Surrogate-model predictions

Crystal & Theory & Remark & Interfacial work of separation [J/m^2] \\
\hline
Pbcn V2C(110) on P42/nmc ZrO2(001) & estimated r2SCAN+rVV10 & this method failed a lab check: work of separation & 2.72 \\
Fm-3m ThN(111) on P63/mmc Ti2InN(10-10) & estimated r2SCAN+rVV10 & - & 2.02 \\
V$_{3}$Si(111) with a TiRu(111) overlayer & estimated r2SCAN+rVV10 & - & 4.85 \\
triclinic HfZrO$_{4}$(001) [baddeleyite (001)] with a TmAu(110) overlayer & estimated r2SCAN+rVV10 & this method failed a lab check: work of separation & 2.01 \\
LaCuO$_{3}$(01$\bar{1}$2) with a Na(110) overlayer & estimated r2SCAN+rVV10 & - & 2.99 \\
Ti$_{3}$O(0001) with an Al(111) overlayer & estimated r2SCAN+rVV10 & - & 3.61 \\
Ca$_{2}$Nb$_{2}$O$_{7}$(110) with an InGaAs$_{2}$(100) [zincblende (110)] overlayer & estimated r2SCAN+rVV10 & - & 0.48 \\
AgI(110) with an Ag$_{2}$F(01$\bar{1}$1) overlayer & estimated r2SCAN+rVV10 & this method failed a lab check: work of separation & 0.66 \\
La$_{2}$Sn$_{2}$O$_{7}$(100) with a CoPt(001) overlayer & estimated r2SCAN+rVV10 & this method failed a lab check: work of separation & 1.84 \\
CsCl(100) with an Au(100) overlayer & estimated r2SCAN+rVV10 & this method failed a lab check: work of separation & 0.46 \\
Pm-3m TmIn3(100) on P63/mmc Ru2B3(10-12) & estimated r2SCAN+rVV10 & - & 3.24 \\
ZnO$_{2}$H$_{2}$(001) with a trigonal SiO$_{2}$(10$\bar{1}$1) overlayer & estimated r2SCAN+rVV10 & - & 2.31 \\
Bi(0001) with a WB(001) overlayer & estimated r2SCAN+rVV10 & - & 1 \\
P63mc ZnO(10-10) on R-3m B(01-12) & estimated r2SCAN+rVV10 & - & 3.08 \\
FeP$_{2}$(101) with a Ga$_{2}$AsP(001) [zincblende (100)] overlayer & estimated r2SCAN+rVV10 & - & 1.97 \\
NaHF$_{2}$(01$\bar{1}$2) with a MgCu$_{2}$(110) overlayer & estimated r2SCAN+rVV10 & this method failed a lab check: work of separation & 0.58 \\